| Formula | Symmetry | System | Functional | Remark | Result |
|---|---|---|---|---|---|
| amorphous Si0.58Al0.42O0.971N0.546 | - | - | ML-HSE06 | a learned potential made the glass | predicted gap with tail states 4.5 eV |
| LiB6C | Amm2 | interstitial H | an ML model of the study of a defect (r²SCAN+rVV10, against HSE06's band edges) | further charges may be stable | defect's formation energy in mid-gap, under the growth that favours it 1.9 eV |
| Ge(111) contacted by MoRh3 | - | - | ML-r2SCAN | - | interface energy 0.1 J/m² |
| amorphous 87.6ZrO2–12.4Bi2O3 (mol%) | - | - | ML-r2SCAN | a learned potential made the glass | static dielectric constant 25 |
| LaGeO3F | P-62c | (10-12) face, from the bulk band edges | ML-r2SCAN | - | ionization energy 7.3 eV |
| cubic Gd2O3(110) covered by body-centered tetragonal In(001) | - | - | ML-r²SCAN+rVV10 with HSE06 band edges | this method failed a lab check; 4f levels left out | electron barrier 1.6 eV |
| amorphous As40Eu6S42Te12 | - | - | ML-r²SCAN+D3 | a learned potential made the glass | formation energy -0.1 eV/atom |
| Rh with C in solid solution (800 K) | - | - | ML-r2SCAN | - | free energy of segregation to grain boundaries -0.7 eV |